These calculated values have been blurred a little, so none is exact.

We report the approximate HSE06 binding energy (positive if they attract) (Fermi level at the host's own trapped hole's level) for the F_{O}–O_{i} complex in hexagonal La2O3 (remark: the host may rearrange around F_O–O_i(+2); the host may rearrange around O_i(+2)) as about -0.96 eV.
In the case of substitutional Sb on Si site 1 of plane 3, with 4 Si nearest neighbors, in sample 14 of an amorphous Ti0.50Si0.50 contact to Si (remark: the film changed), the shift of the electron barrier from approximate HSE06 + spin-orbit coupling is 0.2 eV.
The predicted transition level below conduction band (+2/+1) for the Pt_{Si}–Sn_{Si} complex in Si, using approximate HSE06, is about 1.1 eV.
Note on the Fe-on-Al or Fe-on-Ga substitutional defect at the interface of Al0.25Ga0.75N on (0001) GaN (2.85×10¹⁴ cm⁻²): segregation energy (from the interior of GaN) with approximate r2SCAN is about -0.1 eV.
If approximate HSE06 is used for the Bi-on-As or Bi-on-P substitutional defect at the interface of In0.5Ga0.5P on (001) GaAs (1.56×10¹⁴ cm⁻²), the resulting partition energy (inside In0.5Ga0.5P less inside GaAs) is about 0.21 eV.
System: silicon(100) with a titanium monosilicide overlayer, with Sn segregation (remark: this method failed its lab check); functional: approximate r2SCAN with HSE06 band edges; hole barrier: 0.9 eV.
The approximate r2SCAN (VASP, relaxed, spin orbit: False) result for the shift of the electron barrier of In_Si at the a-Ti0.50(Si,Ge)0.50/Si0.5Ge0.5 contact (sample 7, plane 1, site 1, neighbours: 2 Ge, 2 Si) is 0.26 eV.
For a Σ9(221) grain boundary in Ir with Cl for its roomy atom and Cl for its tight atom, the approximate r2SCAN segregation energy per defect is -2.96 eV.
At the approximate HSE06 level, the metastable transition level below conduction band (-1/-2) for Al on Si's site next to interstitial Li in alpha-quartz SiO2 (P3221) (remark: some electrons of Al_Si–Li_i(-2) may be the host's own) is 0.82 eV.
The value we adopt for the approximate HSE06 + spin-orbit coupling electron barrier from the first layer into the second of the In0.875Al0.125As0.5625P0.4375–InxAl1−xAs (x = 0.375) heterointerface (substrate: InP(001)) is 0.5 eV.
For the binding energy (positive if they attract) (La_Hf(-1) + W_Hf(-1) → La_Hf–W_Hf(-2)) for the La_{Hf}–W_{Hf} complex in monoclinic HfO2, the approximate r2SCAN value is -0.12 eV.
Here the metastable transition level above valence band (0/-1) for Si_{La} in hexagonal La2O3 (#164) is given by approximate r2SCAN as about 3.7 eV.
With approximate HSE06 + spin-orbit coupling, the electron barrier from the first layer into the second for the In0.0625Al0.5625Ga0.375Sb–CdS1−xTex (x = 0.25) heterointerface (substrate: Zn0.9375Mg0.0625Te(110)) (remark: this method failed a lab check: barrier for electrons) is about -1.10 eV.
Property: conduction offset (film less substrate); system: an orthorhombic barium titanate (100)/cubic iridium triphosphide (100) junction; approximate r2SCAN+rVV10 with HSE06 band edges value: 0.3 eV.
